Calculated results with some random noise added

Calculations on N on O's site next to Zn on Cu's site in Cu2O (Pn-3m) with approximate HSE06 yield a binding energy (positive if they attract) (between neutral defects) of 1.38 eV.